Learned estimates of DFT results for known or invented materials (not calculations)

K₂GdF₅ [Pnma, #62]
functional: ML-DFT (r2SCAN)
remark: without LO-TO splitting
highest phonon wavenumber at q = 0 (without LO–TO splitting): 441 cm^-1

CaVSnO₂ [P4/nmm, #129]
functional: ML-r2SCAN+rVV10
predicted electronic band gap: 0.00 eV

lithium in molybdenum at 800 K
functional: ML-DFT (r2SCAN)
free energy of grain boundary segregation: -0.57 eV

Rb₂HgO₂(001) on top of HgCdO₂(11-1)
functional: ML-r2SCAN+rVV10
remark: this method failed a lab check
work of separation: 0.39 J/m²

V₄O₅(SbO₄)₂ [P1, #1]
functional: ML-DFT (r2SCAN)
electron band mass: 4.5 m_0

Al₇CrIn₂Te₁₀S₆ [C2/c, #15]
functional: ML-HSE06+D3
predicted electronic band gap: 1.00 eV

Zn5OSe4 [I-4m2]
functional: ML-DFT (r2SCAN)
ion-clamped dielectric constant: 6.37

Co₃₁B₄₁Nb₁₁Fe₁₇ glass
functional: ML-DFT (r2SCAN)
remark: a learned potential made the glass
mass density: 7.49 g/cm³

1L SnSe on a Ni(111) electrode
functional: ML-r2SCAN+rVV10
unrelaxed W_sep: 1.70 J/m²

gallium(II) sulfide [P-6m2, #187], F_{S}
functional: ML-hybrid DFT (HSE06)
remark: further charges may be stable
(-/0) CTL above the VBM: 1.37 eV

V₃B₂(100) on NaI(110), coincidence cell 4
functional: ML-r2SCAN+rVV10 with HSE06 band edges
remark: this method failed a lab check
Ec − EF at the interface: 1.00 eV

orthorhombic gadolinium scandate, single Gd ↔ Sc site swap, charge: 0
functional: ML-r2SCAN+U
formation energy of a pair of neighbouring anti-site defects: 1.72 eV

YSn2 [P63/mmc], (10-11) surface
functional: ML-r2SCAN+rVV10
E_vac − EF: 4.12 eV

Mg(0001) on top of PrAlO₃(10-14)
functional: ML-r2SCAN+rVV10
remark: this method failed a lab check
work of separation: 0.96 J/m²

V2ScC [P63/mmc]
functional: ML-DFT (r2SCAN)
plasma frequency: 3.10 eV

31.4Y₂O₃-57.1SiO₂-11.4Al₂O₃ glass (mol%)
functional: an ML model of a learned potential
mass density: 3.77 g/cm³

Sc₂UN₃ [Pnma, #62]
functional: ML-hybrid DFT (HSE06)
predicted electronic band gap: 0.00 eV

Li₂SrSiTe₄ [R3m, #160], Va_{Li}×, Li-rich growth conditions
functional: ML-DFT (r2SCAN)
energy of formation: 2.20 eV

(2 0 -1) Sr₂Zn(BO₃)₂ surface [C2/m, #12], from the bulk band edges
functional: ML-DFT (r2SCAN)
ionization potential (IP): 6.44 eV

1L SnO on a Td-MoTe₂ electrode
functional: ML-r2SCAN+rVV10
unrelaxed W_sep: 0.20 J/m²

(10-12) NiCrTeO₆ surface [P-31c, #163], from the bulk band edges
functional: ML-hybrid DFT (HSE06)
ionization potential (IP): 7.95 eV

NaBi₂FeO₆ [P1, #1]
functional: ML-r2SCAN+U
effective mass (holes): 2.59 m_0

YAu4Ca3 [R-3m]
functional: ML-DFT (r2SCAN)
shear modulus: 24.2 GPa

Ag(100) on top of CrBr₃(0001)
functional: ML-r2SCAN+rVV10
remark: this method failed a lab check
work of separation: 0.57 J/m²

P21 Te2O5(10-1) on R-3m NaScO2(0001)
functional: ML-r2SCAN+rVV10 with HSE06 band edges
valence band lineup (film measured from the substrate): -1.13 eV

BaCa3Ag2 [Fmm2]
functional: ML-DFT (r2SCAN)
shear modulus: 9.3 GPa

amorphous Ge53Mg31Sb16 oxide
functional: ML-r2SCAN+rVV10
remark: a learned potential made the glass
E_form: -2.02 eV atom⁻¹

amorphous SiO2/HfO2 with an oxide layer of 75% Ba and 25% Rb
functional: ML-DFT (r2SCAN)
remark: a learned potential made the glass; this method failed a lab check; the HfO2 is largely crystalline
Vt shift: -1.555 V

Al₄SiTe₄ [I-4, #82]
functional: ML-HSEsol
remark: without LO-TO splitting
highest phonon wavenumber at q = 0 (without LO–TO splitting): 438 cm^-1

ZnGa₄As₄S [R3m, #160]
functional: ML-HSE06 with spin-orbit coupling where it matters, averaged at 300 K, over all directions
average hole effective mass (HSE06): 0.38 m_0

WS(P₂S₇) [C2/m, #12], C_{S}
functional: ML-r2SCAN+rVV10 with HSE06 band edges
remark: further charges may be stable
(0/+) CTL above the VBM: 0.45 eV

Ge₃₀Te₃₄S₁₉Se₁₇ glass
functional: ML-r2SCAN+rVV10
remark: a learned potential made the glass
E_form: -0.10 eV atom⁻¹